Neural-network predictions for known or invented materials (not calculations).

At the ML-r²SCAN+rVV10 with HSE06 band edges level, the MgI2(0001) [P-3m1]/AlSb(110) [F-43m] heterointerface shows a valence band offset of the film with respect to the substrate of -1.84 eV. According to ML-r2SCAN, CaReO4Br·2H2O (No. 63) has an effective hole mass of 7.7 m0. According to ML-r2SCAN, Mg4AuSn (No. 62) has an unscreened plasma frequency of 4.57 eV. At the ML-r²SCAN+rVV10 level, RbMgV2AuSe5 (No. 42) (temperature: 300) shows an average LTC at 300 K excluding isotope scattering, from r2SCAN Boltzmann transport calculations of 0.81 W/(m K). At the ML-r²SCAN+D3 level, a-S0.74Si0.21Ga0.05 (remark: a learned potential made the glass) shows an E_form of -0.44 eV per atom. According to ML-HSE06 on a learned potential's paths, indium vacancy migration in ordered In0.5GaAl0.5S3 (No. 15) (ion charge: 2, path: the easiest) has a migration energy barrier of 1.25 eV. At the ML-r²SCAN+rVV10 level, a-As0.62In0.22Ge0.16 (remark: a learned potential made the glass) shows a volumetric mass density of 5.62 g/cm³. At the ML-r2SCAN level, the (021) surface plane of Sr4Ru4O11 (No. 63) shows an electron work function of 3.53 eV. At the ML-r2SCAN level, Lu8CoIn3 (No. 186) shows an enthalpy of formation of -0.41 eV per atom. At the ML-r²SCAN+rVV10 with HSE06 band edges level, ZrC(100) [Fm-3m] on a BaSrTi2O6(100) [I4mm] [perovskite (110)] substrate (remark: this method failed a lab check) shows an Ec − EF at the interface of 0.21 eV. According to an ML model of a dielectric-dependent hybrid + spin-orbit coupling, the β-Ga1.5Al0.5O3/β-Al0.5In0.25Ga1.25O3 interface on β-Al0.5Ga1.5O3(010) (remark: this method failed a lab check) has a valence band offset of the first layer with respect to the second layer of -0.05 eV. According to ML-r2SCAN, K2TcO3F3 (P4/mmm) has an estimated electronic band gap of 2.43 eV. At the ML-r2SCAN level, an amorphous SiO2/HfO2 stack with an oxide layer whose cations are 50% cerium and 50% lithium (remark: a learned potential made the glass; this method failed a lab check; the HfO2 is largely crystalline) shows a threshold voltage shift of -0.726 V. At the ML-r²SCAN+rVV10 level, IrO2(110) [P42/mnm] deposited on Ca2Ge(001) [Pnma] (remark: this method failed a lab check) shows a work of separation of 3.26 J/m². At the ML-r²SCAN+rVV10 level, a-Sn0.65Zn0.17Ga0.11Nb0.07O1.81 (remark: a learned potential made the glass) shows an E of 122 GPa. At the ML-r²SCAN with HSE06's shift level, amorphous silicon tungsten germanium oxynitride (Si0.83W0.09Ge0.08O0.699N0.927) (remark: a learned potential made the glass; this method failed a lab check) shows an estimated E_Tauc of 3.80 eV.